Estimated by a model fitted to DFT

3C-SiC in F-43m, Sb on C's site next to vanadium (V, which isn't a vacancy) on C's site
functional: ML-predicted HSE
pair binding energy for Sb_C¹⁺ + vanadium_C⁰ ⇌ (Sb_C-vanadium_C)¹⁺ (> 0 is attractive): 0.17 eV

monoclinic HfO2, one Cu atom in an interstitial position next to interstitial Be
functional: estimated HSE06
binding energy of the complex formed via Be_i(0) + Cu_i(-1) → Be_i–Cu_i(-1): 0.65 eV

InGaZnO4 in P2/m, Sb_Ga-Sc_Ga pair, an ordered alloy
functional: estimated HSE06
fixed-charge binding energy for Sb_Ga(+2) + Sc_Ga(0) → Sb_Ga–Sc_Ga(+2): 0.07 eV

alpha-quartz SiO2 in P3221, Li_Si-Zr_Si pair
functional: estimated HSE06
binding energy (positive if they attract) (Li_Si(-1) + Zr_Si(0) → Li_Si–Zr_Si(-1)): 1.76 eV